Q: What does ML-PBEsol give for Bi₂N₆Nb₃Ta (space group P6₃/mcm)?
A: The predicted E_gap is 0.00 eV.

Task: estimate the ML-r²SCAN result for AlGa₄Ir₃Y₂ (space group P4̄m2).
Answer: predicted E_gap 0.00 eV

Task: estimate the ML-r²SCAN result for LaZnSi3 (space group I4mm).
Answer: predicted E_gap 0.00 eV

Q: What does ML-r²SCAN give for CuGaRh₄Zn₂ (space group P2/m)?
A: The predicted E_gap is 0.00 eV.

Task: estimate the ML-r²SCAN+rVV10 result for Ag₁₀Sb₂Ta₅Te₁₄ (space group C2/m).
Answer: predicted E_gap 0.00 eV

Task: estimate the ML-r²SCAN+rVV10 result for Co₂La₂SnTa₄Zn₅ (space group Cmcm).
Answer: predicted E_gap 0.00 eV

Q: What does ML-r²SCAN give for Pt₇Sr₃Zn₂ (space group R3̄m)?
A: The predicted E_gap is 0.00 eV.

Q: What does ML-r²SCAN give for Ba₃In₂O₄Y (space group P2₁/m)?
A: The predicted E_gap is 0.00 eV.

Q: What does ML-r²SCAN give for NPtScTi₂ (space group I4/mcm)?
A: The predicted E_gap is 0.00 eV.

Task: estimate the ML-r²SCAN result for Au₃C₃Sc (space group P3̄m1).
Answer: predicted E_gap 0.00 eV

Q: What does ML-r²SCANh give for CuP₂YZn (space group P3m1)?
A: The predicted E_gap is 0.57 eV.

Task: estimate the ML-r²SCAN result for CdEu₂H₄O₁₂S₂ (space group P2₁/c).
Answer: predicted E_gap 0.29 eV